In place of calculations or measurements, all entries below give a machine-learned model's estimate of what the named method would yield. Some random noise has been added.

Evaluating the interface segregation energy (referenced to the dopant inside the semiconductor, negative if the best interface site attracts it) for the Pb/Si(001) interface with an extra Zr atom between lattice sites (remark: an idealized interface) with ML-predicted r2SCAN gives about -1.6 eV.
The ML-predicted r2SCAN best-site segregation energy for the Bi_Si substitutional defect at the Si(001) face beneath a layer of PdGa5 (relaxed from COD 1522867) (remark: an idealized interface) is -1.2 eV.
The ML-predicted r2SCAN value of the interface segregation energy for an interstitial S atom at the interface that Ge(001) forms with CoSi (remark: an idealized interface) is about -2.74 eV.
The solute segregation energy (energy with the dopant at its preferred interface site less that with it in the semiconductor) for one Li atom in an interstitial position sitting between the Nb3Ge film and the Si(111) surface (remark: an idealized interface), according to ML-predicted r2SCAN, is -0.9 eV.
We consider the Pt_i defect at the boundary between Si(001) and a film of HfH2 (relaxed from COD 2310961) (remark: an idealized interface), for which the ML-predicted r2SCAN minimum segregation energy (interface minus semiconductor interior, at the most favourable site) is -2.2 eV.
Using ML-predicted r2SCAN, we find that the minimum segregation energy (interface minus semiconductor interior, at the most favourable site) for an interstitial Pd atom placed at the Nb-on-Si(001) interface (remark: an idealized interface) is -2.5 eV.
Going by ML-predicted r2SCAN, the interface segregation energy (referenced to the dopant inside the semiconductor, negative if the best interface site attracts it) for As at a site normally held by Si at the Si(111) face beneath a layer of La4Rh3 (remark: an idealized interface) should be -1.2 eV.
At the ML-predicted r2SCAN level, the interfacial segregation energy (energy at the preferred interface site, taking the semiconductor interior as zero) for the amorphous Si0.6Ca0.4O1.16N0.29/SiGe(001) heterointerface hosting a single Mn interstitial (remark: an idealized interface; a learned potential made the glass) is about 0.3 eV.
In the ML-predicted r2SCAN description of an extra Ti atom between lattice sites at the junction of Pt2Si and SiGe(110) (remark: an idealized interface), the bulk-to-interface segregation energy is -2.3 eV.
[ML-predicted r2SCAN] The segregation energy (negative when the best interface site is more stable than a site inside the semiconductor) for the Cr_i defect at the MoAl5/Si(111) interface (remark: an idealized interface) is about -2.19 eV.
Note that the ML-predicted r2SCAN dopant segregation energy for P occupying one Si site at the interface between CuZn and Si(111) (remark: an idealized interface) is -1.09 eV.
The table lists the ML-predicted r2SCAN segregation energy (dopant energy at the best interface site minus that inside the semiconductor) for the S-on-Si substitution at the interface that Si(001) forms with amorphous Zn0.7Zr0.3O1.3 (remark: an idealized interface; a learned potential made the glass) as -0.88 eV.
The segregation energy that ML-predicted r2SCAN assigns to Te at a site normally held by Si located at the Si(110)/Y (hcp) boundary (remark: an idealized interface) is -2.4 eV.
With exchange and correlation described by ML-predicted r2SCAN, the segregation energy (negative when the best interface site is more stable than a site inside the semiconductor) for Al at an interstitial site at the interface between Pt3Ga and Si(001) (remark: an idealized interface) is -3.05 eV.
